README: all listed values are machine-learned estimates of what the stated method would give and should not be cited as calculations or measurements. Some random noise has been added.

For a system consisting of the WGe2/Si(111) heterointerface hosting one Ta atom in an interstitial position (remark: an idealized interface), the ML-predicted r2SCAN best-site segregation energy is -1.8 eV.
Property: segregation energy per dopant atom; system: the amorphous Ta0.7La0.3O2.2/Si(001) heterointerface hosting the Li interstitial (remark: an idealized interface; a learned potential made the glass); ML-predicted r2SCAN value: -1.65 eV.
Going by ML-predicted r2SCAN, the segregation energy (final minus initial energy as the dopant leaves the semiconductor interior for the best interface site) for the Au_i defect at the junction of LaH2 and Si(111) (remark: an idealized interface) should be -1.6 eV.
Within the ML-predicted r2SCAN approximation, the interface segregation energy for the Be-on-Si substitution at the boundary between SiGe(001) and a film of HfC (remark: an idealized interface) takes the value about -1.2 eV.
